Machine-learning estimates, not calculations

## film of cubic LaSn3(111) on cubic BAs(111)A
estimated r2SCAN+rVV10 results
remark: this method failed a lab check: work of separation
work of separation: 2.02 J/m²

## P4/mmm MnPt(101) on Pmmn RuB2(100)
estimated r2SCAN+rVV10 results
work of separation: 3.62 J/m²

## film of delafossite PtCoO2(01-12) on orthorhombic Cr3C2(101)
estimated r2SCAN+rVV10 results
work of separation: 3.42 J/m²

## film of 3C-Ag(111) on δ-TaNi3(100)
estimated r2SCAN+rVV10 results
work of separation: 2.99 J/m²

## film of antifluorite Rh2P(100) on TiSi2(010) (Cmcm)
estimated r2SCAN+rVV10 results
work of separation: 5.29 J/m²

## Co(0001) on SnO(001) (litharge structure)
estimated r2SCAN+rVV10 results
remark: this method failed a lab check: a work of adhesion's change between two substrates
work of separation: 1.81 J/m²

## I4/m Ti5Te4(100) on P63/mmc Ti3Al(0001)
estimated r2SCAN+rVV10 results
work of separation: 1.54 J/m²

## film of rhombohedral LaCuO2(01-12) on cotunnite-type BaH2(100)
estimated r2SCAN+rVV10 results
work of separation: 0.89 J/m²

## Os(0001) coating on Ti-terminated Ti2AlN(0001) (211 MAX structure)
estimated r2SCAN+rVV10 results
remark: this method has passed no lab check, and failed one on pairs that react
work of separation: 5.99 J/m²

## film of rhombohedral RbLaO2(0001) on monoclinic BiVO4(110)
estimated r2SCAN+rVV10 results
work of separation: 0.55 J/m²

## Pt3Sn(111) coating on MgO(001) (rock salt structure)
estimated r2SCAN+rVV10 results
remark: this method failed a lab check: a work of adhesion's change between two substrates
work of separation: 0.83 J/m²

## Imm2 Cu2SnTe3(010) on F-43m NbRuSb(110)
estimated r2SCAN+rVV10 results
remark: this method failed a lab check: work of separation
work of separation: 2.13 J/m²